Li3CrO4Cl [P-1]
functional: ML-r²SCAN
formation energy per atom: -2.12 eV per atom

Mg3Ag5 [P4/mmm]
functional: ML-r2SCAN+rVV10
formation energy per atom: -0.15 eV per atom

Hf2Zr6Ti3N9 [P6/mmm]
functional: ML-r²SCAN
shear modulus μ: 147 GPa

monolayer arsenene in contact with nickel (111)
functional: ML-r2SCAN+rVV10 with HSE06 band edges
remark: this method failed a lab check
n-type Schottky barrier: 0.86 eV

amorphous Hf23.1B6.2La4Li3.3O63.3
functional: ML-r2SCAN+rVV10
remark: a learned potential made the glass
tensile modulus: 118 GPa

MgZnSe2 [Pna21], antimony-on-magnesium substitution (Sb_{Mg})
functional: ML-r2SCAN+rVV10 with HSE06 band edges
remark: further charges may be stable
ε(0/-1) − E_v: 2.39 eV

monolayer platinum diselenide in contact with titanium diselenide
functional: ML-r2SCAN+rVV10
ideal work of separation (unrelaxed): 0.28 J/m²

SrAu2Zn [R-3m], (10-11) face
functional: ML-r²SCAN
work function Φ: 3.42 eV

Mg2CaF6 [Cmmm]
functional: ML-DD-r2SCANH with spin-orbit coupling
estimated E_gap: 11.26 eV

MgP5 [P-3m1]
functional: ML-r²SCAN
estimated E_gap: 0.00 eV

Ba3Al5 [P63/mmc], (11-20) face
functional: ML-RPBE
ΔE_OH* (RPBE): -1.76 eV

CaSc2O4 [Cmcm], N on O's site
functional: ML-HSE06
remark: further charges may be stable
ε(+1/0) − E_v: 0.95 eV

amorphous Ge80Mg11Bi9 oxide
functional: ML-r2SCAN+rVV10
remark: a learned potential made the glass
tensile modulus: 54 GPa

C15H14F2O3S [P-1], (100) face, from the bulk band edges
functional: ML-HSE06
ionization energy: 6.18 eV

scheelite-type strontium chromate, interstitial strontium (Sr_{i}) diffusion, ion charge: 2, path: the easiest
functional: ML-HSE06 on a learned potential's paths
migration energy barrier: 0.47 eV

amorphous Sc25In9As6Se60
functional: ML-r2SCAN+rVV10
remark: a learned potential made the glass
volumetric mass density: 4.65 g/cc

La2Fe5Si4 [Fmmm]
functional: ML-r²SCAN
resistivity ρ at 300 K: 86 uOhm cm

Mg3Sc6Ga4Se10S12 [Pm]
functional: ML-r2SCAN and r2SCAN+rVV10
static dielectric constant: 12.6

amorphous Ta23.7Al3.9Zr2.4O70
functional: ML-r2SCAN with HSE06's shift
remark: a learned potential made the glass; this method failed a lab check
estimated Tauc gap: 4.73 eV

La3Cu4Al7 [C2/m]
functional: ML-r²SCAN
bulk modulus B: 82 GPa

Er2Ag2S3O [P21/c]
functional: ML-r2SCAN+rVV10
average LTC at 300 K excluding isotope scattering, from r2SCAN Boltzmann transport calculations: 1.02 W/mK

ScInTe3 [Pnma], Te on In's site
functional: ML-r2SCAN+rVV10 with HSE06 band edges
remark: further charges may be stable
ε(+1/0) − E_v: 0.48 eV

CaZr2O4 [I41/a]
functional: ML-r2SCAN+U
bulk modulus B: 136 GPa

Eu3Bi2S4F4 [I4/mmm], (001) surface
functional: ML-r2SCAN+rVV10
work function Φ: 3.84 eV